Properties predicted by machine learning for possibly hypothetical materials

[ML-DFT-HSE06] SbAs2O6 [P21/c]: electronic permittivity = 3.60
[ML-DFT-r2SCAN] YTaO4 [I4_1/a, tetragonal]: electronic permittivity = 4.21
[ML-DFT-r2SCAN] Hg6CaSn(BO3)6 [R-3, rhombohedral]: electronic permittivity = 4.00
[ML-DFT-HSE06] Ga4Ge4As4SeS3 [P-42m, tetragonal]: electronic permittivity = 9.2
[ML-DFT-HSE06] GaAsO4 [P2_1/c, monoclinic]: electronic permittivity = 3.59
[ML-DFT-r2SCAN] Cs5K3BaTi2O9 [P-3m1]: electronic permittivity = 3.02
[ML-r2SCAN+U and HSE06] V4FeSb4SO22 [R-3]: electronic permittivity = 4.19
[ML-DFT-r2SCAN] Ca2MgCdHg5Se9 [P2_1, monoclinic]: electronic permittivity by r2SCAN = 6.86
[ML-r2SCANh] Na5Cu3Sn4O12 [C2/m, monoclinic]: electronic permittivity = 3.57
[ML-r2SCAN+U and HSE06] YZr9O20 [P1, triclinic]: electronic permittivity = 4.82
[ML-DFT-r2SCAN] MgIr2S4 [Fd-3m, cubic]: electronic permittivity by r2SCAN = 9.2
[ML-r2SCAN and HSE06] Nd2ZnGeO6 [P2_1/c, monoclinic]: electronic permittivity = 4.19